Estimates, from a fitted model

Columns: ML-estimated melting point [K]; ML-estimated heat conductivity [W/(m K)]
MgHgGeTe4: 910 0.73
K2AlH5: 800 3.18
NaLi2I3: 730 0.77
BaAs: 1500 1.42
La2P3Si5: 1600 5.5
KEu3F10: 1300 2.38
Cs4Nb5F15: 1100 1.65
WTe2Cl12: 460 0.81
ScCa: 1200 38.3
Li2Cu: 590 91
Ba6Na4Sn3Te8S4: 1200 0.54